hafnium oxide (HfO$_2$) [Pnma], iron at the hafnium position
functional: an ML model of the study of a defect (r2SCAN, against HSE06's band edges)
remark: further charges may be stable
defect formation enthalpy at mid-gap E$_F$ under the growth conditions most favourable to the defect: 1.34 eV

bilayer MnS3
functional: ML-r2SCAN+rVV10
remark: this method failed a lab check
ideal work of separation: 0.345 J m-2

Bi$_8$S$_9$ [R$\bar{3}$m], neutral sulfur vacancy, S-rich
functional: ML-r2SCAN+rVV10
formation energy: 1.62 eV

AgBiSe [Pca21]
functional: ML-DFT-r2SCAN
bulk modulus B$_0$: 41.7 GPa

CaMn4C3 [P4/mmm]
functional: ML-DFT-PBEsol
estimated electronic band gap: 0.00 eV

PdRuO$_4$ [Cmmm]
functional: ML-DFT-r2SCAN
bulk modulus B$_0$: 230 GPa

Ga(010) on Li-ended LiAlO2(101) (γ-LiAlO2 structure)
functional: ML-r2SCAN+rVV10 with HSE06 band edges
electron injection barrier: 2.69 eV

amorphous tin zinc magnesium gallium oxide (Zn/(Sn+Zn+Mg+Ga) = 0.24, Mg/(Sn+Zn+Mg+Ga) = 0.13, Ga/(Sn+Zn+Mg+Ga) = 0.11)
functional: ML-r2SCAN+rVV10
remark: a learned potential made the glass
modulus of elasticity: 123 GPa

GaThTe$_3$ homobilayer
functional: ML-r2SCAN+rVV10
remark: this method failed a lab check
ideal work of separation: 0.258 J m-2

Ra$_2$ZnGe$_2$O$_7$ [P$\bar{4}$2$_1$m]
functional: ML-DFT-HSE06
ε$_∞$: 3.04

tetragonal NbAs(001) deposited on monoclinic As$_2$Te$_3$(001)
functional: ML-r2SCAN+rVV10
remark: this method failed a lab check
work of separation W$_{sep}$: 2.94 J m-2

H$_{11}$C$_3$S$_3$NO$_5$(121) surface [Ibam], from the bulk band edges
functional: ML-DFT-HSE06
ionization energy: 6.81 eV